Machine-learning estimates, not calculations

{"compound": "MgV2O6(001) (C2/m)/MnF2(100) (P42/mnm) interface", "method": "ML-r²SCAN+rVV10", "work per unit area to separate the interface into two free surfaces [J m⁻²]": 0.72}
{"compound": "I-42d CaGeN2(001) on Cmc21 Bi2GeO5(110)", "method": "ML-r²SCAN+rVV10", "work per unit area to separate the interface into two free surfaces [J m⁻²]": 1.66}
{"compound": "Rh(001) on MgB-ended MgB2(10−14) (aluminium diboride structure)", "method": "ML-r²SCAN+rVV10", "remark": "this method has passed no lab check, and failed one on pairs that react", "reversible work per unit area to separate the interface into two free surfaces [J m⁻²]": 4.09}
{"compound": "CuAu3(110) (Pm-3m)/NbIr3(111) (Pm-3m) interface", "method": "ML-r²SCAN+rVV10", "work per unit area to separate the interface into two free surfaces [J m⁻²]": 3.34}